1. SiO2(110) (rutile structure) covered by NiAl(110): ML-r2SCAN+rVV10 vertical distance across the interface 1.98 Å
2. AgMg(110) on LaB6(111) (calcium hexaboride structure): ML-r2SCAN+rVV10 vertical distance across the interface 2.01 Å
3. Pt-terminated PtCoO2(0001) (delafossite type) covered by NiAl(110): ML-r2SCAN+rVV10 vertical distance across the interface 2.12 Å
4. TiO2(100) (rutile structure) covered by Cu(001): ML-r2SCAN+rVV10 vertical distance across the interface 1.72 Å
5. ScN(001) (rock salt type) covered by Cd(0001): ML-r2SCAN+rVV10 vertical distance across the interface 2.80 Å
6. SiC(110) (zinc blende structure) covered by Tl(0001): ML-r2SCAN+rVV10 vertical distance across the interface 2.26 Å
7. LiYF4(101) (scheelite type) covered by Sb(0001): ML-r2SCAN+rVV10 vertical distance across the interface 2.67 Å
8. RuO2(110) (rutile type) covered by Tl(0001): ML-r2SCAN+rVV10 vertical distance across the interface 1.56 Å
9. Bi(0001) on ZnWO4(010) (wolframite structure): ML-r2SCAN+rVV10 vertical distance across the interface 2.68 Å
10. HfC(110) (rock salt type) covered by TiN(001): ML-r2SCAN+rVV10 vertical distance across the interface 2.15 Å
11. TiSi-terminated Ti5Si3(0001) (Mn5Si3 type) covered by In(101): ML-r2SCAN+rVV10 vertical distance across the interface 2.20 Å
12. Os(0001) on LaInO3(010) (orthorhombic perovskite structure): ML-r2SCAN+rVV10 vertical distance across the interface 1.96 Å